These calculated values have been blurred a little, so none is exact.

For rhombohedral bismuth triiodide (0001) deposited on cubic barium fluoride (111), the valence-band offset (film minus the substrate) expected from approximate r2SCAN+rVV10 with HSE06 band edges is about 2.44 eV.
Method: approximate r2SCAN+rVV10 with HSE06 band edges; property: barrier height Φ_Bn; structure: hexagonal LaGa2 (10-11)/tetragonal scandium phosphate (100) (remark: this method failed a lab check: a barrier's change between two metals on one substrate); value: about 2.49 eV.
The short answer is that the approximate r2SCAN E(d = 4.65 Å) − E(nearest pair) for q = -4 (lowest found) for N on O's site next to a vacancy of La in rhombohedral LaAlO3 (R-3c) is about -0.14 eV.
The valence-band offset (bottom layer minus the top layer) for LaOCl on HfS2 (remark: this method failed a lab check: barrier for holes), according to approximate r2SCAN+rVV10 with HSE06 band edges, is 0.8 eV.
